Estimated by a model fitted to DFT

crystal; space group; case; functional; result
4H-carborundum; -; S replacing Si neighboring Ga replacing Si; estimated HSE06; pairing energy for neutral defects (isolated defects minus complex) 2.74 eV
monoclinic hafnium dioxide; P2₁/c, #14; Si replacing Hf neighboring Ag replacing Hf; ML-predicted HSE06; pairing energy for Ag_Hf³⁻ + Si_Hf¹⁻ → (Ag_Hf–Si_Hf)⁴⁻ (isolated defects minus complex) 0.28 eV
α-aluminium oxide; -; vacancy on the O sublattice neighboring S replacing O; estimated HSE06; pairing energy for S_O⁰ + V_O⁰ → (S_O–V_O)⁰ (isolated defects minus complex) 0.42 eV
monoclinic zirconium oxide; P2₁/c, #14; F replacing O neighboring As replacing O; ML-estimated HSE06; pairing energy for As_O¹⁻ + F_O¹⁺ → (As_O–F_O)⁰ (isolated defects minus complex) 0.5 eV